Compound & Symmetry & System & Theory & Remark & Result \\
\hline
Ca$_4$V$_2$Mo$_3$S$_9$O$_9$ & No. 11 & temperature: 300 K & ML-r2SCAN+rVV10 & - & lattice thermal conductivity κ$_{pure}$ of isotopically pure material 1.46 W/mK \\
Ru$_3$SeS$_5$ & No. 19 & temperature: 300 & ML-r2SCAN+rVV10 & - & average LTC at 300 K excluding isotope scattering, from r2SCAN Boltzmann transport calculations 19.2 W/mK \\
Cd3SnGeTe3S6 & Cm & Pt on Sn's site & ML-r2SCAN+rVV10 with HSE06 band edges & further charges may be stable & charge-state transition level (1−/0) referenced to the VBM 0.62 eV \\
Bi(0001)/shcherbinaite-structured V$_2$O$_5$(001) stack & - & - & ML-r2SCAN+rVV10 with HSE06 band edges & - & n-type Schottky barrier height 0.55 eV \\
crystalline Pt$_3$ScC$_4$ gate electrode on a-ZrO$_2$ & - & - & ML-DFT (r2SCAN) & a learned potential made the glass & unrelaxed W$_{ad}$ 2.56 J m-2 \\
non-crystalline 81GeO$_2$-19Sc$_2$O$_3$ (mol%) & - & - & ML-r2SCAN with HSE06's shift & a learned potential made the glass; this method failed a lab check & estimated E$_{Tauc}$ 4.80 eV \\
CsAgZrSe$_2$S & No. 63 & - & ML-r2SCAN and HSE06 & - & electronic dielectric constant 6.83 \\
FrCsS & No. 129 & - & ML-DFT (r2SCAN) & - & electron effective mass 0.33 m₀ \\
Cs$_5$Ga$_3$CuBr$_{16}$ & No. 14 & - & ML-r2SCAN+rVV10 & - & shear modulus 5.9 GPa \\
NbGaO$_4$ & No. 123 & - & ML-DFT (r2SCAN) & - & orientation-averaged linear expansion coefficient α(300 K) 7.3 ×10⁻⁶ K⁻¹ \\
monoclinic UI2Br2 & P2/m, monoclinic & - & ML-r2SCAN+rVV10 & - & effective mass (holes) 8.1 m₀ \\
Rb2W3O10 & C2/c & - & ML-r2SCANh & without LO-TO splitting & highest Γ-point phonon frequency 994 cm⁻¹ \\
scheelite CaWO$_4$ & - & (112) face, from the bulk band edges & ML-hybrid DFT (HSE06) & - & ionization energy 8.73 eV \\
Ag(110)–ML PtSe$_2$ interface & - & - & ML-r2SCAN+rVV10 with HSE06 band edges & this method failed a lab check & n-type Schottky barrier height 0.70 eV \\
MnHCl$_6$ & No. 5 & - & ML-hybrid DFT (HSE06) & - & estimated E$_{gap}$ 1.01 eV \\
K$_7$Sc$_3$Cd$_{12}$FeTe$_{21}$ & No. 6 & (101) face & ML-r2SCAN+rVV10 & - & surface energy per unit area 0.38 J m-2 \\
orthorhombic RbO(011)/cubic MgO(100) interface & - & - & ML-r2SCAN+rVV10 & this method failed a lab check & work of separation 0.20 J m-2 \\
interface of ZnCdSe (Zn fraction 0.6875) with Hg$_{0.125}$Cd$_{0.8125}$Mg$_{0.0625}$S$_{0.4375}$Se$_{0.5625}$ on a (001) Zn$_{0.0625}$Cd$_{0.9375}$S substrate & - & - & ML-HSE06 + spin-orbit coupling & this method failed a lab check & conduction band offset (second layer relative to the first layer) -0.55 eV \\
Li$_3$GaB$_2$Se$_3$S$_3$ & No. 194 & - & ML-DFT (r2SCAN) & - & electronic dielectric constant 4.84 \\
Ta$_3$Pt$_3$Zn$_2$ & No. 193 & - & ML-DFT (r2SCAN) & - & estimated E$_{gap}$ 0.00 eV \\
Sc3RuC4 on Si(001), with segregated P & - & - & ML-r2SCAN with HSE06 band edges & this method failed a lab check & n-type Schottky barrier height 0.21 eV \\
MgGa2O4 & P4122 & N on O's site & ML-r2SCAN with HSE06 band edges & further charges may be stable & charge-state transition level (0/1+) referenced to the VBM 1.35 eV \\
AgP15 & P-1 & (01-2) surface & ML-r2SCAN+rVV10 & - & ionization energy 5.36 eV \\
chalcopyrite AgGaTe$_2$ & - & Ga vacancy & ML-hybrid DFT (HSE06) & further charges may be stable & charge-state transition level (1−/0) referenced to the VBM 0.14 eV \\